monolayer WS2 on NiSi2(111)
functional: ML-r²SCAN+rVV10 with HSE06 band edges
remark: this method failed a lab check
Schottky barrier Φ$_n$: 0.75 eV

Zr2AsTe2 (R-3m), (0001) surface
functional: ML-r²SCAN+rVV10
surface formation energy: 0.17 J m-2

(001) Ru$_5$Sn$_3$Sr surface (Cmcm)
functional: an ML model of the study of adsorption in HSE06+D4 (starting from r²SCAN's structures)
adsorption energy E$_{ads}$ of CO calculated using HSE06 with the D4 dispersion correction: -2.29 eV

AlB$_4$O$_{12}$Sr$_2$V (R3)
functional: ML-r2SCAN meta-GGA
remark: without LO-TO splitting
maximum zone-center phonon frequency (no LO-TO splitting): 1340 1/cm

Sc2OH4 (R3m)
functional: ML-DD-r²SCANH with spin-orbit coupling
predicted band-gap energy: 1.62 eV

titanium (Ti) (P6$_3$/mmc), dilute Zr solute
functional: ML-r2SCAN meta-GGA
enthalpy of solution from the pure element: 0.32 eV

C$_3$Si$_4$ (Pa$\bar{3}$)
functional: ML-r2SCAN meta-GGA
bulk modulus B: 182 GPa

MgZnO (12.5% Mg)/In$_{0.0625}$Al$_{0.3125}$Ga$_{0.625}$N interface on a (0001) In$_{0.375}$Al$_{0.625}$N substrate
functional: ML-HSE06 with spin–orbit coupling
remark: this method failed a lab check
E$_v$(Mg$_{0.125}$Zn$_{0.875}$O) - E$_v$(In$_{0.0625}$Al$_{0.3125}$Ga$_{0.625}$N): 0.04 eV

KBiO2 (P63/mmc)
functional: ML-r²SCANh
remark: without LO-TO splitting
maximum zone-center phonon frequency (no LO-TO splitting): 485 1/cm

Sb$_5$Ti$_{10}$Zn (I422)
functional: ML-r2SCAN meta-GGA
shear modulus of elasticity: 68 GPa

RuGa$_2$(001) (Fddd)/TmTl(111) (Pm$\bar{3}$m) stack
functional: ML-r²SCAN+rVV10
remark: this method failed a lab check
work of separation: 2.74 J m-2

SrTiO$_3$/YAlO$_3$ interface on a (001) BaTiO$_3$ substrate
functional: an ML model of a dielectric-dependent hybrid with spin–orbit coupling
remark: this method failed a lab check
E$_v$(SrTiO$_3$) - E$_v$(YAlO$_3$): 0.47 eV

(0001) Ga$_2$LaScZn$_2$ surface (P$\bar{3}$m1)
functional: ML-r2SCAN meta-GGA
surface formation energy: 1.27 J m-2

boron monophosphide (BP) (F$\bar{4}$3m), sulfur incorporated on the phosphorus sublattice
functional: ML-r²SCAN with HSE06 band edges
remark: further charges may be stable
(+/0) donor level above the valence band: 1.85 eV

CsZnSb (P63/mmc), (0001) surface, from the bulk band edges
functional: ML-HSE06 hybrid DFT
ionization potential: 1.72 eV

K$_2$Rh$_3$Se$_4$ (Fmmm)
functional: ML-r2SCAN meta-GGA
shear modulus of elasticity: 10.6 GPa

AlLiP$_3$S$_{10}$Tl$_3$ (R3)
functional: ML-r2SCAN meta-GGA
clamped-ion permittivity ε$_∞$ computed with the r2SCAN functional: 5.64

GaN$_2$PaTe (I4mm)
functional: ML-r2SCAN meta-GGA
effective mass (holes): 0.43 m_e

(211) As$_2$GeNi$_4$ surface (P4$_2$/mnm)
functional: ML-RPBE
RPBE ΔE$_{ads}$(*N): 0.90 eV

a-Si–As–Se (9 at.% Si, 15 at.% As and 76 at.% Se)
functional: ML-r²SCAN+D3
remark: a learned potential made the glass
per-atom formation energy: -0.08 eV per atom

(118) CeHgO$_8$V$_2$ surface (I$\bar{4}$m2), from the bulk band edges
functional: ML-r2SCAN meta-GGA
ionization potential: 7.58 eV

AlO$_6$Sb$_3$ (P2$_1$), lithium incorporated on the oxygen sublattice
functional: ML-r²SCAN with HSE06 band edges
remark: further charges may be stable
(0/-) acceptor level above the valence band: 2.74 eV

CaAl9Sn5 (P3), (0001) surface
functional: ML-r2SCAN meta-GGA
surface formation energy: 0.50 J m-2

Ga$_3$Ge$_3$ILi$_4$O$_{12}$ (P$\bar{4}$3n), neutral vacant iodine site, I-rich
functional: ML-r2SCAN meta-GGA
E$_f$: 3.33 eV